{"compound": "amorphous Si19.1K13.3Al6.6B2.5O58.5", "method": "ML-r2SCAN with HSE06's shift", "remark": "a learned potential made the glass; this method failed a lab check", "estimated Tauc gap [eV]": 6.1}
{"compound": "amorphous Al82La10Y8 oxynitride with 45% N", "method": "ML-r2SCAN with HSE06's shift", "remark": "a learned potential made the glass; this method failed a lab check", "estimated Tauc gap [eV]": 4.4}
{"compound": "amorphous La36.8Ca11.6O21.2N30.4", "method": "ML-r2SCAN with HSE06's shift", "remark": "a learned potential made the glass; this method failed a lab check", "estimated Tauc gap [eV]": 2.5}
{"compound": "amorphous Si26.9La9.2Al2.3O42.5N19.1", "method": "ML-r2SCAN with HSE06's shift", "remark": "a learned potential made the glass; this method failed a lab check", "estimated Tauc gap [eV]": 5.0}
{"compound": "amorphous Fe50Ta50 oxynitride with 27% N", "method": "ML-r2SCAN with HSE06's shift", "remark": "a learned potential made the glass; this method failed a lab check", "estimated Tauc gap [eV]": 3.4}
{"compound": "amorphous Hf19.3Zr8.6Y6.5O65.6", "method": "ML-r2SCAN with HSE06's shift", "remark": "a learned potential made the glass; this method failed a lab check", "estimated Tauc gap [eV]": 5.3}
{"compound": "amorphous Ta15.7Ge7.2Zr4.7Ga3.8O68.7", "method": "ML-r2SCAN with HSE06's shift", "remark": "a learned potential made the glass; this method failed a lab check", "estimated Tauc gap [eV]": 4.9}
{"compound": "amorphous As52Ga6Te42", "method": "ML-r2SCAN with HSE06's shift", "remark": "a learned potential made the glass; this method failed a lab check", "estimated Tauc gap [eV]": 0.7}